Machine-learning estimates for known or invented materials (not calculations).

ML-r2SCAN+rVV10 predicts that Ba8Sc4Al4Te15Se5 (Cm, No. 8) (at 300 K) has an anharmonic linewidth/frequency (heat-capacity-weighted, %) of 2.36.